According to ML-r2SCAN+rVV10, single-layer SnSe on an Y(10-10) electrode has an energy per unit area to separate the interface into unrelaxed slabs of 4.08 J m-2.
At the ML-r2SCAN+rVV10 level, single-layer BiOBr on a Ni(100) electrode shows an energy per unit area to separate the interface into unrelaxed slabs of 0.70 J m-2.
At the ML-r2SCAN+rVV10 level, single-layer α-In2Se3 (tetrahedral In down) on a Ru(0001) electrode shows an energy per unit area to separate the interface into unrelaxed slabs of 2.20 J m-2.
According to ML-r2SCAN+rVV10, monolayer HfSe2 on TiN(100) has an energy per unit area to separate the interface into unrelaxed slabs of 0.90 J m-2.
According to ML-r2SCAN+rVV10, single-layer SnO on a TiTe2 electrode has an energy per unit area to separate the interface into unrelaxed slabs of 0.22 J m-2.
According to ML-r2SCAN+rVV10, single-layer BiOCl on a RuAl(110) electrode has an energy per unit area to separate the interface into unrelaxed slabs of 0.52 J m-2.
According to ML-r2SCAN+rVV10, single-layer WSe2 on a Ti2CCl2 electrode has an energy per unit area to separate the interface into unrelaxed slabs of 0.29 J m-2.
At the ML-r2SCAN+rVV10 level, monolayer WS2 on AuIn2(111) shows an energy per unit area to separate the interface into unrelaxed slabs of 0.40 J m-2.
According to ML-r2SCAN+rVV10, single-layer WSe2 on a Zn(10-10) electrode has an energy per unit area to separate the interface into unrelaxed slabs of 0.40 J m-2.
At the ML-r2SCAN+rVV10 level, single-layer MoSe2 on a Zr(10-10) electrode shows an energy per unit area to separate the interface into unrelaxed slabs of 2.26 J m-2.
According to ML-r2SCAN+rVV10, monolayer WSe2 on Re(0001) has an energy per unit area to separate the interface into unrelaxed slabs of 1.17 J m-2.
According to ML-r2SCAN+rVV10, monolayer antimonene on Ta(100) has an energy per unit area to separate the interface into unrelaxed slabs of 4.82 J m-2.
At the ML-r2SCAN+rVV10 level, monolayer MoS2 on Ta(111) shows an energy per unit area to separate the interface into unrelaxed slabs of 2.30 J m-2.
At the ML-r2SCAN+rVV10 level, monolayer α-In2Se3 (tetrahedral In down) on Ru(11-20) shows an energy per unit area to separate the interface into unrelaxed slabs of 4.91 J m-2.
At the ML-r2SCAN+rVV10 level, single-layer PtTe2 on a PdBi2 electrode shows an energy per unit area to separate the interface into unrelaxed slabs of 0.46 J m-2.
At the ML-r2SCAN+rVV10 level, single-layer Sb2Te3 on a Pd(100) electrode shows an energy per unit area to separate the interface into unrelaxed slabs of 2.36 J m-2.
At the ML-r2SCAN+rVV10 level, single-layer Bi2Te3 on an Ag(100) electrode shows an energy per unit area to separate the interface into unrelaxed slabs of 0.82 J m-2.
According to ML-r2SCAN+rVV10, monolayer PbI2 on Hf(0001) has an energy per unit area to separate the interface into unrelaxed slabs of 2.65 J m-2.
According to ML-r2SCAN+rVV10, single-layer SnS on a Zn(10-10) electrode has an energy per unit area to separate the interface into unrelaxed slabs of 0.52 J m-2.
At the ML-r2SCAN+rVV10 level, single-layer WSi2N4 on a Td-MoTe2 electrode shows an energy per unit area to separate the interface into unrelaxed slabs of 0.27 J m-2.
According to ML-r2SCAN+rVV10, single-layer HfSe2 on a NiSi2(111) electrode has an energy per unit area to separate the interface into unrelaxed slabs of 0.58 J m-2.
According to ML-r2SCAN+rVV10, single-layer GeSe on a V(110) electrode has an energy per unit area to separate the interface into unrelaxed slabs of 4.86 J m-2.
At the ML-r2SCAN+rVV10 level, single-layer MoTe2 on a Tl(10-10) electrode shows an energy per unit area to separate the interface into unrelaxed slabs of 0.43 J m-2.
At the ML-r2SCAN+rVV10 level, single-layer Bi2Se3 on a Pd(110) electrode shows an energy per unit area to separate the interface into unrelaxed slabs of 2.29 J m-2.
According to ML-r2SCAN+rVV10, single-layer GaTe on a Pd(110) electrode has an energy per unit area to separate the interface into unrelaxed slabs of 1.57 J m-2.
According to ML-r2SCAN+rVV10, single-layer Sb2Te3 on a TiTe2 electrode has an energy per unit area to separate the interface into unrelaxed slabs of 0.26 J m-2.
According to ML-r2SCAN+rVV10, single-layer BiOBr on a Cu(100) electrode has an energy per unit area to separate the interface into unrelaxed slabs of 0.50 J m-2.
According to ML-r2SCAN+rVV10, single-layer GaS on a Rh(110) electrode has an energy per unit area to separate the interface into unrelaxed slabs of 1.44 J m-2.
At the ML-r2SCAN+rVV10 level, single-layer WSi2N4 on a ZrSiSe electrode shows an energy per unit area to separate the interface into unrelaxed slabs of 0.31 J m-2.
According to ML-r2SCAN+rVV10, single-layer MoSSe (Se side down) on a Tl(0001) electrode has an energy per unit area to separate the interface into unrelaxed slabs of 0.46 J m-2.
At the ML-r2SCAN+rVV10 level, single-layer Sb2Te3 on an AuAl2(111) electrode shows an energy per unit area to separate the interface into unrelaxed slabs of 0.79 J m-2.
At the ML-r2SCAN+rVV10 level, monolayer Bi2Te3 on Sn(100) shows an energy per unit area to separate the interface into unrelaxed slabs of 0.40 J m-2.